# Machine-learning estimates for possibly hypothetical materials (not first-principles results)

When the neutral N vacancy in orthorhombic AlN$_{3}$Pr$_{2}$ (space group #71) (N-rich conditions) is calculated with ML-r²SCAN+rVV10, the formation energy is 2.0 eV.
When the (10$\bar{1}$0) surface plane of hexagonal Nb$_{2}$PdSn$_{3}$ (space group #194) is calculated with an ML model of the study of adsorption in HSE06+D4 (starting from r²SCAN's structures), the adsorption energy of O by HSE06+D4 is -1.6 eV.
We ran ML-r2SCAN on ZnTaN2 (space group P21/m) and found that its bulk modulus is 197 GPa.
When the Ga$_{0.75}$In$_{0.25}$As/Al$_{0.5}$In$_{0.5}$P heterojunction on GaSb(001) is calculated with ML-HSE06 with spin–orbit coupling (remark: this method failed a lab check), the hole barrier from the first layer into the second is 0.6 eV.